Learned estimates of DFT results for known or invented materials (not simulated directly).

ML-r2SCAN+rVV10 predicts that a-Hf0.44La0.35Si0.21O1.33N0.33 (remark: a learned potential made the glass) has a mass density of 7.05 g/cc.

ML-r2SCAN+rVV10 predicts that amorphous Al73Mg20B7 oxide (remark: a learned potential made the glass) has a mass density of 3.01 g/cc.

ML-r2SCAN+rVV10 gives a-Si46Te43Se11 (remark: a learned potential made the glass) a mass density of 3.96 g/cc.

ML-r2SCAN+rVV10 predicts that a-Al0.57B0.43O0.13N0.92 (remark: a learned potential made the glass) has a mass density of 2.82 g/cc.

ML-r2SCAN+rVV10 gives amorphous Ni81W14Mg5 oxide (remark: a learned potential made the glass) a mass density of 6.00 g/cc.

ML-r2SCAN+rVV10 predicts that amorphous Mg33As24Te20Se23 (remark: a learned potential made the glass) has a mass density of 4.35 g/cc.

ML-r2SCAN+rVV10 gives amorphous Si51Ca39B10 oxynitride with 54% N (remark: a learned potential made the glass) a mass density of 2.81 g/cc.

ML-r2SCAN+rVV10 predicts that amorphous Ge28Te50Se22 (remark: a learned potential made the glass) has a mass density of 5.05 g/cc.